Machine-learning estimates, not calculations

{"formula": "F-43m Li2AgSb(110)/P4mm PbTiO3(100)", "xc": "ML-predicted r2SCAN+rVV10", "work of interfacial separation [J m⁻²]": 1.3}
{"formula": "Ir(111) deposited on rutile-structured GeO2(101)", "xc": "ML-predicted r2SCAN+rVV10", "remark": "this method failed a lab check: a work of adhesion's change between two substrates", "work of separation (WoS) [J m⁻²]": 1.49}
{"formula": "Cmcm Nb2B3(010)/R-3c Ni3C(10-14)", "xc": "ML-predicted r2SCAN+rVV10", "work of interfacial separation [J m⁻²]": 5.4}
{"formula": "P4/mmm Ba2Nb5O9(001)/Fm-3m LiCl(100)", "xc": "ML-predicted r2SCAN+rVV10", "remark": "this method failed a lab check: work of separation", "work of interfacial separation [J m⁻²]": 0.81}
{"formula": "Cmmm BiTi8O7(010)/Ibam SiS2(010)", "xc": "ML-predicted r2SCAN+rVV10", "remark": "this method failed a lab check: work of separation", "work of interfacial separation [J m⁻²]": 0.6}
{"formula": "C2/c LaNbO4(110)/Pnma SrGd2O4(001)", "xc": "ML-predicted r2SCAN+rVV10", "work of interfacial separation [J m⁻²]": 1.1}
{"formula": "Pn-3m Ag2O(110)/Fm-3m PbTe(100)", "xc": "ML-predicted r2SCAN+rVV10", "work of interfacial separation [J m⁻²]": 1.09}
{"formula": "P6_422 TaSi2(10-10)/R-3m NaHoS2(10-14)", "xc": "ML-predicted r2SCAN+rVV10", "remark": "this method failed a lab check: work of separation", "work of interfacial separation [J m⁻²]": 1.27}
{"formula": "Immm Na2PtO2(010)/R-3m AgInO2(01-12)", "xc": "ML-predicted r2SCAN+rVV10", "work of interfacial separation [J m⁻²]": 0.99}
{"formula": "Pm-3m YPt3(100) on Pmna PdP2O6(010)", "xc": "ML-predicted r2SCAN+rVV10", "remark": "this method failed a lab check: work of separation", "work of interfacial separation [J m⁻²]": 1.45}
{"formula": "P-3m1 La2O3(0001)/P-3m1 Mg3Sb2(10-11)", "xc": "ML-predicted r2SCAN+rVV10", "work of interfacial separation [J m⁻²]": 0.87}
{"formula": "Pnma LaInO3(110)/F-43m ZnSe(110)", "xc": "ML-predicted r2SCAN+rVV10", "work of interfacial separation [J m⁻²]": 0.69}
{"formula": "Fm-3m Ni(110)/Pbcn Mo2C(101)", "xc": "ML-predicted r2SCAN+rVV10", "work of interfacial separation [J m⁻²]": 4.74}
{"formula": "Pm-3m AuZn(111)/P4_2/mnm TaO2(100)", "xc": "ML-predicted r2SCAN+rVV10", "work of interfacial separation [J m⁻²]": 0.95}
{"formula": "Cmcm ScSi(010)/P4/mmm TaRu(110)", "xc": "ML-predicted r2SCAN+rVV10", "work of interfacial separation [J m⁻²]": 3.18}
{"formula": "P6_3/mmc Ti3SiC2(0001)/I-42d CuInS2(101)", "xc": "ML-predicted r2SCAN+rVV10", "remark": "this method failed a lab check: work of separation", "work of interfacial separation [J m⁻²]": 3.56}
{"formula": "P4/mmm CoPt(001)/P4_2/mcm AgTaF6(001)", "xc": "ML-predicted r2SCAN+rVV10", "remark": "this method failed a lab check: work of separation", "work of interfacial separation [J m⁻²]": 1.04}
{"formula": "Fm-3m Pt(111)/Pnma CaH2(011)", "xc": "ML-predicted r2SCAN+rVV10", "remark": "this method failed a lab check: work of separation", "work of interfacial separation [J m⁻²]": 2.36}
{"formula": "C2/m Nb6C5(11-1) on P-6m2 ZrTe(10-11)", "xc": "ML-predicted r2SCAN+rVV10", "work of interfacial separation [J m⁻²]": 2.99}
{"formula": "P-4m2 Si3Ge(112) [diamond structure (110)]/P4mm BaTiO3(110)", "xc": "ML-predicted r2SCAN+rVV10", "work of interfacial separation [J m⁻²]": 1.81}
{"formula": "Pm-3m YB6(111) on P63/mmc NiSb(10-10)", "xc": "ML-predicted r2SCAN+rVV10", "work of interfacial separation [J m⁻²]": 0.85}
{"formula": "Fm-3m YP(100)/I4/mcm CuAl2(110)", "xc": "ML-predicted r2SCAN+rVV10", "work of interfacial separation [J m⁻²]": 1.56}
{"formula": "I4_1md NbP(001)/P-42_1m BaS3(101)", "xc": "ML-predicted r2SCAN+rVV10", "remark": "this method failed a lab check: work of separation", "work of interfacial separation [J m⁻²]": 3.03}
{"formula": "Pnma LaYO3(110) on F-43m SiC(111)A", "xc": "ML-predicted r2SCAN+rVV10", "work of interfacial separation [J m⁻²]": 2.98}